Estimates for ideal, clean interfaces

cubic Cu3Au (111)/cubic niobium (111) stack | surrogate r2SCAN+rVV10 | ideal work of separation (W_sep) 3.27 J m⁻²
Pm-3m MgPd(110) on P4/mmm CuAu(101) | surrogate r2SCAN+rVV10 | ideal work of separation (W_sep) 2.56 J m⁻²